Predictions of a model fitted to DFT for real and hypothetical materials (not calculations):

crystal	functional	remark	barrier height ΦBn [eV]
6H-SiC(000-1) contacted by WRh3	ML-r²SCAN with HSE06 band edges	this method failed a lab check	1.02